Machine-learning estimates, not calculations

| Compound | Theory | Remark | Ideal work of separation (W<sub>sep</sub>) [J m-2] |
|---|---|---|---|
| TiSe<sub>2</sub>(0001) [P-3m1]/AlN(0001)A [P6<sub>3</sub>mc] interface | surrogate r²SCAN+rVV10 | this method failed a lab check: work of separation | 1.05 |
| NdS(100) [Fm-3m]/Zr<sub>5</sub>Ge<sub>3</sub>(10-10) [P6<sub>3</sub>/mcm] interface | surrogate r²SCAN+rVV10 | - | 2.03 |
| WN(0001) [P-6m2]/Tm<sub>2</sub>O<sub>2</sub>S(0001) [P-3m1] interface | surrogate r²SCAN+rVV10 | this method failed a lab check: work of separation | 2.69 |
| Ir(110) [Fm-3m]/CdP<sub>2</sub>(100) [Pna2<sub>1</sub>] interface | surrogate r²SCAN+rVV10 | this method failed a lab check: work of separation | 2.95 |